Estimates for ideal, clean interfaces

Crystal  Theory  Work of interfacial separation [J/m2]
Nb3Al2C(110) [P4_132] grown on YSi2(11-20) [P6/mmm]  surrogate r2SCAN+rVV10  2.68
Ti3Al(20-21) [P6_3/mmc] grown on TaO2(110) [P4_2/mnm]  surrogate r2SCAN+rVV10  3.22
Nb5N6(10-12) [P6_3/mcm] grown on Ta6S(001) [C2/c]  surrogate r2SCAN+rVV10  4.82
ScRh3(110) [Pm-3m] grown on YSi2(001) [I4_1/amd]  surrogate r2SCAN+rVV10  5.2